Estimates from a network trained on simulations:

We ran ML-r²SCAN on Ca2Pd3Sn (space group Cm, no. 8) and found that its interband contribution to ε2 at 1.25 eV is 24.3. We ran ML-r²SCAN on HfSc2TlZn2Ru2 (space group P4mm) and found that its interband contribution to ε2 at 1.25 eV is 25.6. When CoFe4Zn (space group F-43m) is calculated with ML-r²SCAN, the interband contribution to ε2 at 1.25 eV is 28.0. When Sc4SiCs2S (space group P-6m2, no. 187) is calculated with ML-r²SCAN, the interband contribution to ε2 at 1.25 eV is 12.7.